Machine-learning estimates for real and hypothetical materials

[ML-r2SCAN meta-GGA] Ag7Mg3Si4 [C2/m, No. 12]: reflectance (650 nm) = 57.7 %